Machine-learning estimates, not calculations

compound & case & functional & binding energy (positive if they attract) (As_Hf(-1) + Li_i(+1) → As_Hf–Li_i(0)) [eV] \\
\hline
m-hafnia & $\mathrm{Li_{i}}$–$\mathrm{As_{Hf}}$ center & ML-predicted HSE06 hybrid DFT & 0.71 \\